formula, symmetry, system, method, surface energy γ [J/m²]
CaAlSn6, P4/mmm, (112) surface, ML-r2SCAN meta-GGA, 0.37
BaSrCaH4I2, P4/nmm, (001) surface, ML-r2SCAN meta-GGA, 0.09
Ga₂Ba₄O₇, "P2₁/c, #14", (101)-oriented surface, ML-r²SCAN+rVV10, 0.91
NaTl3Se2, C2/m, (101) surface, ML-r2SCAN meta-GGA, 0.14